Estimated by a model fitted to DFT

Q: What does ML-estimated HSE give for Nb on B's site next to Zn on B's site in BN (F-43m) (remark: shallow levels aren't counted)?
A: The trap level E_t − E_v (0/1−) is 4.44 eV.

Q: What does ML-estimated r²SCAN give for Au diffusing interstitially in fluorite-type CaF2 (1- charge state)?
A: The migration barrier is 1.19 eV.

Task: estimate the ML-predicted HSE result for the Ta–C complex (Ta(C)–C(i)) in 4H-SiC (P6_3mc) (remark: shallow levels aren't counted).
Answer: trap level E_t − E_v (3+/2+) 0.54 eV

Q: What does ML-HSE give for the Br–N complex (BrO–NO) in rutile GeO2?
A: The complex binding energy (positive if bound) for Br(O) (q = +1) + N(O) (q = -1) -> (Br(O)-N(O)) (q = 0) is 0.67 eV.

Q: What does estimated HSE give for the Cl–S complex (ClGe–SGe) in alpha-Ge?
A: The complex binding energy (positive if bound) for p-type limit, E_F = E_v is 1.62 eV.

Q: What does ML-HSE give for the Ca–Co complex (Ca(Sn)–Co(i)) in rutile SnO2 (P4_2/mnm)?
A: The complex binding energy (positive if bound) for neutral defects is 5.26 eV.

Task: estimate the estimated HSE result for the Se–Zn complex (SeO–ZnHf) in monoclinic ZrHfO4 (Pc) (long-range-ordered alloy) (remark: shallow levels aren't counted).
Answer: trap level E_t − E_v (4+/2+) 1.44 eV

Task: estimate the estimated HSE result for the Re–Co complex (Re(Ga)–Co(i)) in zinc-blende GaAs (F-43m).
Answer: complex binding energy (positive if bound) for n-type limit, E_F = E_c 0.65 eV